Note: every value here is a machine-learned estimate of the named method's result; none was calculated or measured. Some random noise has been added.

The energy of segregation (dopant at the optimal interface site minus dopant in the semiconductor) that surrogate r2SCAN assigns to substitutional phosphorus sitting between the Al film and the SiGe(001) surface (remark: an idealized interface) is -0.8 eV.
In the surrogate r2SCAN description of NiAl(110)/N-terminated tungsten carbide-type TaN(101̄2) with 0.46 ML of oxygen between film and substrate (remark: not checked against measurements), the work of separation is about 1.3 J/m2.
For a complex of one vacancy and three Ga and one Te on adjoining lattice sites in diamond cubic silicon (remark: all defects neutral), the total cluster binding energy at the surrogate HSE06 level of theory is 6.80 eV.
For Cu on the Ge site paired with an interstitial Fe atom in zinc-blende SiGe (F4̄3m, ordered mixed crystal), the association energy (energy released on pairing) for neutral defects at the surrogate HSE06 level of theory is 1.6 eV.
Surrogate HSE06 predicts the association energy for neutral pair from neutral constituents (positive if bound) for Fe on Si's site next to interstitial Zr in zinc-blende SiGe (F-43m, an ordered alloy) to be 2.4 eV.
System: the PdSi/Si(110) interface with a single tin atom replacing Si (remark: an idealized interface); functional: surrogate r2SCAN; interfacial segregation energy (energy at the preferred interface site, taking the semiconductor interior as zero): about -0.67 eV.
The interstitial detachment energy (cost of moving the added interstitial far from the cluster, all species neutral) that surrogate HSE06 assigns to silicon-I containing a single hydrogen interstitial attached to the vacancy-centred Bi4V cluster is about 0.6 eV.
Checked the surrogate r2SCAN segregation energy for a single palladium interstitial at an interface site in the Mo₃Ge/Si(001) stack (remark: an idealized interface) and got -2.0 eV.
System: interstitial Nb next to interstitial Zr in zinc-blende GaP (F-43m); functional: surrogate HSE06; complex binding energy for neutral defects (isolated defects minus complex): 1.47 eV.
In the surrogate HSE06 description of Na on Si's site next to Re on Si's site in diamond cubic Si (Fd-3m), the pairing energy for neutral pair from neutral constituents (positive = bound) is 1.79 eV.
Estimated binding energy E_b (neutral pair from neutral constituents, energy cost of separating the pair) for the zinc–boron complex (Zn_i–B_Si) in zinc-blende SiGe (F-43m, modeled as an ordered alloy) (surrogate HSE06): about 1.62 eV.
Surrogate HSE06 sequential binding energy (energy with which the preformed neutral cluster holds one further neutral interstitial) for the defect in Si made by adding an extra gold atom between lattice sites to the Te3V cluster: 2.4 eV.
For a system consisting of Hf₂Ga (relaxed from COD 1524524) on SiGe(001) with niobium at an interstitial site at the interface (remark: an idealized interface), the surrogate r2SCAN bulk-to-interface segregation energy is about -3.1 eV.
When the complex formed when one zinc atom in an interstitial position joins a vacancy with three B on neighbouring lattice sites in Si is treated with surrogate HSE06, the incremental binding energy (separate cluster and interstitial minus the combined complex, all neutral) is 4.89 eV.
For a system consisting of a Cu-for-Be substitution neighboring a Be vacancy in bromellite (BeO), the surrogate HSE06 association energy (neutral pair from neutral constituents, positive if bound) is about 2.43 eV.
